# A fitted model's guesses for materials that may not exist (not first-principles results)

[ML-HSE] Ta₁₁InSi₂₄ (C2, No. 5): estimated E_g = 0.00 eV
[ML-r2SCAN+rVV10 with HSE06 band edges] P4/mmm NbRu(110) on R-3m RbYS2(10-14) (remark: this method failed a lab check): barrier height Φ_Bn = 0.50 eV
[ML-r²SCAN] Sr₂Ti₃SnO₉ (Pm, No. 6): electronic dielectric constant = 5.84
[ML-r²SCAN] BiCuTeS4 (R-3m) (remark: without LO-TO splitting): top zone-centre optical mode = 306 cm^-1
[ML-r²SCAN] La₅As₄Se (C2/m, No. 12): E_form = -1.97 eV/atom
[ML-r²SCAN] Sr₄La₃Sc₃Si₁₄ (Pmm2, No. 25), interchange of one Si atom and one Sr atom, charge: 0: site-exchange energy for two neighboring atoms = 3.29 eV
[ML-r²SCAN] Sb₆NaTe₂ (P-62m, No. 189): estimated E_g = 0.00 eV
[ML-r2SCAN on a learned potential's paths] MgH4C4O6 (C2/c), H migration by the vacancy mechanism, charge: 1, path: the easiest: diffusion energy barrier = 0.76 eV
[ML-r2SCAN+rVV10] amorphous As₀.₃₃Se₀.₃₉S₀.₂₈ (remark: a learned potential made the glass): volumetric mass density = 3.80 g/cm³
[ML-HSE06 with spin–orbit coupling] ZnS₀.₁₂₅Se₀.₃₇₅Te₀.₅/zinc selenide heterostructure, (001) orientation, at the in-plane lattice constant of GaAs (remark: this method failed a lab check): conduction-band offset (second layer minus the first layer) = -0.33 eV
[ML-r2SCAN+rVV10 with HSE06 band edges] rhodium(111) in contact with alumina(0001) (corundum structure): barrier height Φ_Bn = 5.66 eV
[ML-r2SCAN+rVV10] AlS(201) slab (C2/m, No. 12): surface energy per unit area = 0.21 J m⁻²
[ML-r²SCAN] FeCeGe2O7 (C2): E_form = -2.25 eV/atom
[ML-r²SCAN] Na₃RbP₂O₇(011) slab (C222₁, No. 20), from the bulk band edges: ionization potential = 5.60 eV
[ML-r2SCAN+rVV10] Pt(111) on BaO(001) (rock salt structure) (remark: this method failed a lab check): ideal work of separation (W_sep) = 1.19 J m⁻²
[ML-r²SCAN] Ni4Be3Si2 (R-3m): E_form = -0.44 eV/atom
[ML-r²SCAN] amorphous silicon lanthanum oxynitride (La/(Si+La) = 0.44, N/(N+O) = 0.21) (remark: a learned potential made the glass): form. energy = -2.90 eV/atom
[ML-r²SCAN] body-centered cubic W, dilute limit of Y doping: solution energy E_sol (elemental solute reference) = 2.49 eV
[ML-HSE06 with spin–orbit coupling] In₀.₀₆₂₅Al₀.₅Ga₀.₄₃₇₅As/In₀.₃₁₂₅Al₀.₆₈₇₅As₀.₁₂₅P₀.₈₇₅ heterostructure, (001) orientation, at the in-plane lattice constant of AlAs₀.₄₃₇₅Sb₀.₅₆₂₅ (remark: this method failed a lab check): valence-band offset (first layer minus the second layer) = 0.37 eV
[ML-r²SCAN] amorphous Al40Se36Ta24 oxynitride with 21% N (remark: a learned potential made the glass): form. energy = -2.24 eV/atom
[an ML model of a dielectric-dependent hybrid with spin–orbit coupling] Ca₀.₅Ba₀.₅TiO₃/lead zirconate heterostructure, (001) orientation, at the in-plane lattice constant of PbHfO₃ (remark: this method failed a lab check): valence-band offset (first layer minus the second layer) = -0.49 eV
[ML-HSE] AgAlGe₂O₆ (C2/c, No. 15), W_{Ge} (remark: further charges may be stable): (0/1-) CTL above the VBM = 3.02 eV
[ML-HSE] P2O5 (C2/m), S on P's site (remark: further charges may be stable): (1+/0) CTL above the VBM = 3.76 eV
[ML-HSE] B₄COCl₆(01-18) slab (R3m, No. 160), from the bulk band edges: ionization potential = 7.72 eV
[ML-r²SCAN] Mg3Bi on amorphous Al2O3 (remark: a learned potential made the glass; this method failed a lab check): effective work function of the metal on the dielectric = 3.34 eV
[ML-r²SCAN] amorphous Co70P14Hf16 (remark: a learned potential made the glass; the modulus is about 15% above a fully relaxed glass's): Young's modulus E = 158 GPa
[ML-HSE] amorphous silicon lanthanum tantalum oxynitride (La/(Si+La+Ta) = 0.43, Ta/(Si+La+Ta) = 0.07, N/(N+O) = 0.27) (remark: a learned potential made the glass): estimated bandgap with tail states = 4.22 eV
[ML-r2SCAN+rVV10 with HSE06 band edges] P63/mmc BaAgP(0001) on Pnma Sb2Se3(100): valence-band offset (film minus the substrate) = 1.29 eV
[ML-r²SCAN] YAcO₄(010) slab (P2/c, No. 13): surface energy per unit area = 0.90 J m⁻²
[ML-r2SCAN+D3] amorphous Ge9Se91 (remark: a learned potential made the glass): form. energy = 0.02 eV/atom
[ML-r2SCAN+rVV10] I4/mcm dizirconium silicide (211) on a Pnnm iron diselenide (101) substrate (remark: this method failed a lab check): separation work = 2.52 J m⁻²
[ML-HSE06 with spin–orbit coupling] InAs0.3125P0.6875/In0.9375Al0.0625As on In0.375Ga0.625As(001) (remark: this method failed a lab check): valence-band offset (first layer minus the second layer) = -0.33 eV